Estimated by a model fitted to DFT

Crystal, Theory, Remark, Result
Mo3Al2C(100)/TiSi(110), ML-r²SCAN+rVV10, -, work of separation per unit area 3.5 J/m2
Be(0001)/BaWO4(101) interface, ML-r²SCAN+rVV10, this method failed a lab check: a work of adhesion's change between two substrates, interface separation energy 0.4 J/m2
P63/mmc TiSe(10-10) on Cmcm CaAg(001), ML-r²SCAN+rVV10, -, work of separation per unit area 1.2 J/m2
I4/mmm Ba2ZrS4(001) on F-43m GaAs(100), ML-r²SCAN+rVV10, -, work of separation per unit area 0.6 J/m2
Pnnm FeP2(101) on Cmce Ba2PdF6(100), ML-r²SCAN+rVV10, -, work of separation per unit area 1 J/m2
BaNbO3(100)/BaGeO3(001), ML-r²SCAN+rVV10, this method failed a lab check: work of separation, work of separation per unit area 1.2 J/m2
NbB2(0001)/ThN(100), ML-r²SCAN+rVV10, -, work of separation per unit area 3.4 J/m2
Pb(111)/RbNdS2(10-14), ML-r²SCAN+rVV10, this method failed a lab check: work of separation, work of separation per unit area 0.4 J/m2